Surrogate-model predictions

crystal; theory; remark; W_sep [J/m2]
Im-3m Li(100) on P42/mnm Ti2N(210); surrogate r²SCAN+rVV10; -; 1.63
Fm-3m CoSi2(111) on I4/mmm Mn2Au(103); surrogate r²SCAN+rVV10; -; 2.79
Pnma Ni2Si(100) on P42/n Nb3Si(100); surrogate r²SCAN+rVV10; -; 4.44
Fd-3m ZrMo2(100) on Cmc21 Rb2S3(010); surrogate r²SCAN+rVV10; this method failed a lab check: work of separation; 3.32
film of NbO (100) on LaMg3 (100); surrogate r²SCAN+rVV10; -; 2.05
film of Os (0001) on InP (110); surrogate r²SCAN+rVV10; this method failed a lab check: work of separation; 2.84
Fd-3m Pd13Te3(111) on P6/mmm ScB2(0001); surrogate r²SCAN+rVV10; -; 4.27
film of Cu2GeTe3 (010) on RbSmO2 (0001); surrogate r²SCAN+rVV10; this method failed a lab check: work of separation; 0.39
film of MgAu (100) on PtSi (101); surrogate r²SCAN+rVV10; -; 2.74
Pm-3m TmAu(111) on Fm-3m Al(111); surrogate r²SCAN+rVV10; -; 2.43
P63/mmc Cr2AlC(0001) on Fm-3m PbF2(111); surrogate r²SCAN+rVV10; this method failed a lab check: work of separation; 1.33
film of Pt2B (10-10) on Y2BiO2 (001); surrogate r²SCAN+rVV10; -; 3.41
Fd-3m C(110) on P21/m HfS3(001); surrogate r²SCAN+rVV10; -; 0.67
film of Pt2Si (101) on AuSn (10-10); surrogate r²SCAN+rVV10; -; 1.74
Fd-3m Ge(111) on P-3m1 Mg3Sb2(01-11); surrogate r²SCAN+rVV10; -; 1.16
film of Na (110) on TaIr3 (111); surrogate r²SCAN+rVV10; -; 1.63
film of monoclinic MoO2 (100) on YPt2 (111); surrogate r²SCAN+rVV10; -; 2.85
Fm-3m Ag(111) on C2/c BiVO4(11-1); surrogate r²SCAN+rVV10; this method failed a lab check: work of separation; 0.7
film of hexagonal NbN (10-10) on Pd3Sn (100); surrogate r²SCAN+rVV10; -; 2.45
film of Rb2TeCl6 (110) on ThCu2P2 (10-11); surrogate r²SCAN+rVV10; -; 0.81
film of NbIr (101) on Cu2SnTe3 (121); surrogate r²SCAN+rVV10; -; 2.22
film of Re (10-10) on Ge (100); surrogate r²SCAN+rVV10; this method failed a lab check: work of separation; 3.14
film of YPt3 (110) on LiTl (100); surrogate r²SCAN+rVV10; -; 3.03
Pm-3m ScPd3(100) on P4/nmm BaHBr(001); surrogate r²SCAN+rVV10; this method failed a lab check: work of separation; 0.73